Machine-learning estimates, not calculations

We ran ML-estimated r2SCAN+rVV10 on tetragonal La2BiO2(101) on rhombohedral KSmS2(0001) (remark: this method failed a lab check: work of separation) and found that its work per unit area to separate the interface into two free surfaces is 0.68 J m-2. When Pm-3m Pd3Sn(110) on I-42d CuGaSe2(101) is calculated with ML-estimated r2SCAN+rVV10 (remark: this method failed a lab check: work of separation), the work per unit area to separate the interface into two free surfaces is 1.55 J m-2. We ran ML-estimated r2SCAN+rVV10 on titanium(0001) on a lanthanum gallate (120) substrate (remark: this method failed a lab check: a work of adhesion's change between two substrates) and found that its reversible work per unit area to separate the interface into two free surfaces is 3.28 J m-2. We ran ML-estimated r2SCAN+rVV10 on hexagonal Pt2B(0001) on cubic FeCo(110) and found that its work per unit area to separate the interface into two free surfaces is 3.72 J m-2. We ran ML-estimated r2SCAN+rVV10 on tetragonal CaGeN2(001) on orthorhombic Y3TaO7(010) and found that its work per unit area to separate the interface into two free surfaces is 1.98 J m-2. When cubic lanthanum dihydride (111) on tetragonal silver gallium selenide (110) is calculated with ML-estimated r2SCAN+rVV10 (remark: this method failed a lab check: work of separation), the work per unit area to separate the interface into two free surfaces is 1.51 J m-2. When Li(110) on VC(110) (rock salt structure) is calculated with ML-estimated r2SCAN+rVV10 (remark: this method has passed no lab check, and failed one on pairs that react), the reversible work per unit area to separate the interface into two free surfaces is 2.92 J m-2. We ran ML-estimated r2SCAN+rVV10 on cubic actinium(111) on tetragonal BaNb4O6(001) and found that its work per unit area to separate the interface into two free surfaces is 1.99 J m-2. We ran ML-estimated r2SCAN+rVV10 on cubic MgAg(100) on cubic cesium lead fluoride (100) (remark: this method failed a lab check: work of separation) and found that its work per unit area to separate the interface into two free surfaces is 1.03 J m-2. When cubic NdHg(110) on orthorhombic Zr3AlN(010) is calculated with ML-estimated r2SCAN+rVV10, the work per unit area to separate the interface into two free surfaces is 2.67 J m-2. When cubic niobium(110) on tetragonal thorium silicate (110) is calculated with ML-estimated r2SCAN+rVV10 (remark: this method failed a lab check: work of separation), the work per unit area to separate the interface into two free surfaces is 1.73 J m-2. We ran ML-estimated r2SCAN+rVV10 on hexagonal Zr2InN(0001) on cubic PtIn2(111) and found that its work per unit area to separate the interface into two free surfaces is 2.93 J m-2.